At the ML-r2SCAN level, BaPb on a-Al2O3, interfacial oxygen 4.5 nm⁻² (remark: a learned potential made the glass) shows a rigid work of separation of 2.29 J/m2.

At the ML-r2SCAN level, crystalline Zr3HfN4 on amorphous HfO2 with 2 O/nm² between them (remark: a learned potential made the glass) shows a rigid work of separation of 3.86 J/m2.

At the ML-r2SCAN level, Zn3Pt on a-SiO2 (remark: a learned potential made the glass) shows a rigid work of separation of 0.30 J/m2.

At the ML-r2SCAN level, crystalline Hf3RuN4 on a-HfO2 (remark: a learned potential made the glass) shows a rigid work of separation of 2.27 J/m2.

According to ML-r2SCAN, Pt3Nb on amorphous Al2O3 with 2 O/nm² between them (remark: a learned potential made the glass) has a rigid work of separation of 2.31 J/m2.

According to ML-r2SCAN, crystalline MoAlN2 on a-ZrO2 (remark: a learned potential made the glass) has a rigid work of separation of 2.81 J/m2.

At the ML-r2SCAN level, PdZr on amorphous HfO2 with 7 O/nm² between them (remark: a learned potential made the glass) shows a rigid work of separation of 3.95 J/m2.

According to ML-r2SCAN, CrHf on a-HfO2 (remark: a learned potential made the glass) has a rigid work of separation of 3.68 J/m2.

According to ML-r2SCAN, crystalline Mo3Ti on a-HfO2, interfacial oxygen 4.5 nm⁻² (remark: a learned potential made the glass) has a rigid work of separation of 3.05 J/m2.

According to ML-r2SCAN, crystalline Au3Ta on a-Al2O3 (remark: a learned potential made the glass) has a rigid work of separation of 1.77 J/m2.

According to ML-r2SCAN, crystalline W3Au on amorphous HfO2 (remark: a learned potential made the glass) has a rigid work of separation of 2.71 J/m2.

At the ML-r2SCAN level, Ni3Ru on amorphous HfO2 with 4.5 O/nm² between them (remark: a learned potential made the glass) shows a rigid work of separation of 2.50 J/m2.

According to ML-r2SCAN, crystalline HfWC2 on a-HfO2, interfacial oxygen 2 nm⁻² (remark: a learned potential made the glass) has a rigid work of separation of 3.77 J/m2.

At the ML-r2SCAN level, HfFe on a-HfO2, interfacial oxygen 4.5 nm⁻² (remark: a learned potential made the glass) shows a rigid work of separation of 3.84 J/m2.

According to ML-r2SCAN, crystalline NbAlN2 on a-HfO2, interfacial oxygen 2 nm⁻² (remark: a learned potential made the glass) has a rigid work of separation of 4.08 J/m2.

At the ML-r2SCAN level, Pt3Lu on a-ZrO2 (remark: a learned potential made the glass) shows a rigid work of separation of 2.43 J/m2.